Formula & Symmetry & Functional & Remark & Result \\
\hline
hexagonal La₅Al₅Pb & P-6m2 & ML-r2SCAN & - & resistivity at 300 K 117 μΩ cm \\
Ag(100) deposited on ZnGa₂O₄(100), fit 2 & - & ML-r2SCAN+rVV10 & this method failed a lab check & work of separation 1.21 J/m² \\